CaS (space group Fm-3m, #225), Li-on-Ca substitution | ML-r2SCAN with HSE06 band edges (remark: further charges may be stable) | transition level above valence band (0/-1): 0.5 eV
Al<sub>8</sub>Ge<sub>3</sub>N<sub>4</sub> (space group R-3m, #166), one germanium and one nitrogen atom with their lattice sites swapped, charge: 0 | ML-r2SCAN meta-GGA | energy to exchange two nearby atoms: 2.7 eV
In<sub>0.4375</sub>Al<sub>0.5625</sub>As<sub>0.75</sub>Sb<sub>0.25</sub>/AlAs<sub>1−x</sub>Sb<sub>x</sub> (x = 0.625) on a (001) InP substrate | ML-HSE06 with spin–orbit coupling (remark: this method failed a lab check) | electron barrier from the first layer into the second: 0.3 eV
Sc5GeS4 (space group I4/m), S migration by the vacancy mechanism, path: the easiest | ML-r2SCAN on a learned potential's paths | migration barrier: 2.8 eV
CoCu<sub>3</sub>F<sub>12</sub>Fr<sub>2</sub> (space group C2/m, #12) | ML-HSE06 hybrid DFT | estimated band gap: 0.0 eV
amorphous Ta41Zn33Zr15In11 oxide | ML-r2SCAN+rVV10 (remark: a learned potential made the glass) | Young's modulus: 102 GPa
IrO<sub>16</sub>Pd<sub>7</sub> (space group Fmmm, #69), neutral Pd monovacancy, Pd-rich growth conditions | ML-r2SCAN meta-GGA | defect formation energy: 4.5 eV
NaMnCuAsTe (space group P4/mbm) | ML-r2SCAN meta-GGA | estimated band gap: 0.0 eV
Ca2YMoO6 (space group P21/c) | ML-r2SCAN+U (remark: without LO-TO splitting) | top optical phonon: 766 cm⁻¹
Tl(0001) bonded to orthorhombic perovskite-structured LaInO<sub>3</sub>(100) | ML-r2SCAN+rVV10 with HSE06 band edges | electron barrier: 1.3 eV
AuRhY<sub>3</sub> (space group Fmmm, #69) | ML-r2SCAN meta-GGA | estimated band gap: 0.0 eV
Fe<sub>10</sub>Li<sub>6</sub>NiO<sub>44</sub>P<sub>9</sub> (space group Amm2, #38), Li vacancy migration, ion charge: 2, path: the easiest | ML-HSE06 on a learned potential's paths | migration barrier: 0.9 eV